Estimated by a model fitted to DFT

[estimated r2SCAN+rVV10] P63/mmc Mg(0001) on C2/m TiO(201): work of separation = 1.52 J/m²
[estimated r2SCAN+rVV10] Im-3m W(100) on I-42d ZnSiAs2(110) (remark: this method failed a lab check: work of separation): work of separation = 3.33 J/m²
[estimated r2SCAN+rVV10] AgGaSe2 (110) (I-42d) covered by BaPdS2 (110) (Cmcm): work of separation = 0.55 J/m²
[estimated r2SCAN+rVV10] Sb(0001) on HfC(001) (rock salt structure) (remark: this method has passed no lab check, and failed one on pairs that react): work of separation = 0.79 J/m²
[estimated r2SCAN+rVV10] CaPdF6 (11-20) (R-3) covered by Ti2AlN (0001) (P63/mmc) (remark: this method failed a lab check: work of separation): work of separation = 6.78 J/m²
[estimated r2SCAN+rVV10] W (110) (Im-3m) covered by LuIr2 (100) (Fd-3m): work of separation = 4.91 J/m²
[estimated r2SCAN+rVV10] TaO2 (100) (P42/mnm) covered by NdB6 (111) (Pm-3m): work of separation = 1.58 J/m²
[estimated r2SCAN+rVV10] RuAl2 (101) (Fddd) covered by Sb (01-15) (R-3m) (remark: this method failed a lab check: work of separation): work of separation = 1.44 J/m²
[estimated r2SCAN+rVV10] Sr (111)–NaF (110) (rock salt structure) interface (remark: this method failed a lab check: a work of adhesion's change between two substrates): work of separation = 0.56 J/m²
[estimated r2SCAN+rVV10] CdF2 (111) (Fm-3m) covered by Pd (100) (Fm-3m) (remark: this method failed a lab check: work of separation): work of separation = 0.81 J/m²
[estimated r2SCAN+rVV10] Cs2TeCl6 (110) (Fm-3m) covered by TaO2 (110) (P42/mnm) (remark: this method failed a lab check: work of separation): work of separation = 0.61 J/m²
[estimated r2SCAN+rVV10] P4/nmm ZrSiS(001) on Fm-3m Al(100): work of separation = 0.69 J/m²
[estimated r2SCAN+rVV10] Fd-3m YRh2(111) on Pm-3m SrTiO3(100) (remark: this method failed a lab check: work of separation): work of separation = 2.26 J/m²
[estimated r2SCAN+rVV10] CdS (111)A (F-43m) covered by SrCaGe (001) (Pnma): work of separation = 1.44 J/m²
[estimated r2SCAN+rVV10] Cu3NbSe4 (110) (P-43m) covered by Sb2Se3 (100) (Pnma): work of separation = 0.47 J/m²
[estimated r2SCAN+rVV10] TiN (001)–NbO (110) (niobium monoxide structure) interface (remark: this method has passed no lab check, and failed one on pairs that react): work of separation = 2.41 J/m²